Estimates, from a fitted model

# ML-estimated fundamental gap [eV]
Sb2PbO5.4S0.6 3.4
I2O7 3.1
Mg0.9Sb2Ni0.1O6 3.7
Ba2.7La0.3ZnSb2O9 4.0
Na1.99Ag0.01SnO3 4.0
Cs4PtSb2F12 2.8
La3AsO5Br2 4.1
Cr2Mg3N6 1.4
NaP2O5 (Pmmn, no. 59) 7.0
BaSeI 2.3
P1.92Ge0.08Pd3S8 (P-3m1, no. 164) 2.2
KLiCeMgS4 2.6
Sr0.94Eu0.06In2S4 2.5
Hg2AlTm4Li5S12 2.9
Co2Nd2Sr3N6O24 3.0
Tb0.75Gd0.25VO4 3.5
Mg0.6Mn0.4SiN2 4.0
Cd3Te2Cl2 2.6
Ge0.85Sn0.15Cu2AlSe4 1.6
Be2SnGeAs4 1.3
Ni2SeO5 3.4
N0.2As0.8 (Fd-3m, no. 227) 1.0
Ca0.12Ba0.88O 4.2
Ca2.85Ba0.15Sr2O5 6.0